Estimated by a model fitted to DFT

crystal; functional; work of separation [J/m²]
Ti3AlC2(0001) [P6_3/mmc] on top of NbRu(110) [P4/mmm]; ML-estimated r²SCAN+rVV10; 4.95
P4/nmm TaMoN(001) on I4/mmm VNi3(001); ML-estimated r²SCAN+rVV10; 3.15